A machine-learned model estimated all of the following values to approximate the stated functional; they are not calculations or measurements. Some random noise has been added.

This section concerns SiGe, ordered as zinc blende (the real alloy is random) with the Sn-on-Si substitution sitting right next to Co on the Ge sublattice, whose neutral-pair binding energy (positive when the pair is more stable than its separate neutral parts) in surrogate HSE06 is 0.3 eV.
For a film of Rh(001) on SnO2(110) (rutile structure) with 2.3e14 Si atoms per square centimetre at the interface (remark: this method failed a lab check: a work of adhesion's change between two substrates), surrogate r2SCAN+rVV10 gives the relaxed work of separation (impurity left on the energetically preferred surface) as about 1.52 J/m².
The table lists the surrogate r2SCAN work of separation for the La(001)/β-YF3-type YF3(010) junction incorporating C at 1.17 monolayer coverage (remark: not checked against measurements) as 0.89 J/m².
Question: For Sb occupying one Ge site where NiSi2 meets Ge(111) (remark: an idealized interface), what is the best-site segregation energy (interface minus semiconductor interior) in surrogate r2SCAN? Answer: -1.0 eV.
With surrogate HSE06, the neutral-pair binding energy for the Sr-on-Hf substitution adjacent to C substituting for Zr in Hf0.5Zr0.5O2 in hafnia's polar orthorhombic form, with Hf and Zr in alternate (001) planes is 1.0 eV.
